Estimated by a model fitted to DFT

When interstitial Be next to interstitial F in diamond cubic Si (space group Fd-3m) is calculated with estimated HSE06, the binding energy (positive if they attract) (between neutral defects) is 1.23 eV.
We ran ML-estimated HSE06 on a vacancy of O next to interstitial N in monoclinic HfO2 (space group P21/c) and found that its binding energy (positive if they attract) (v_O(+2) + N_i(+2) → v_O–N_i(+4)) is -0.22 eV.